ML-DFT (r2SCAN) gives tetragonal Ca$_{5}$Ga$_{2}$Sn [I4/mcm] a rms Fermi velocity of 2.9 ×10⁵ m/s. ML-r²SCAN+rVV10 gives monoclinic Ba$_{4}$BrCl$_{2}$Rh [P2/m] a density of 4.7 g/cm³. ML-DFT (r2SCAN) predicts that rhombohedral Ga$_{2}$Na$_{3}$Pd$_{7}$ [R$\bar{3}$m] has a longitudinal sound speed of 4.3 km/s. ML-DFT-PBEsol predicts that rhombohedral GeN$_{2}$ScTi$_{2}$ [R$\bar{3}$m] has a net magnetic moment of 0.00 μB/atom.